Machine-learning estimates, not calculations

SrS<sub>2</sub>(001)/NaMgAs(001) by estimated r2SCAN+rVV10 -> work of separation 0.42 J/m^2
I4/mmm TaNi2(112) on F-43m BP(110) by estimated r2SCAN+rVV10 (remark: this method failed a lab check: work of separation) -> work of separation 3.45 J/m^2
ThRh<sub>3</sub>(100)/Hf<sub>2</sub>Si(001) by estimated r2SCAN+rVV10 -> work of separation 6.32 J/m^2
RhSi(100)/Co<sub>2</sub>B(101) by estimated r2SCAN+rVV10 -> work of separation 3.68 J/m^2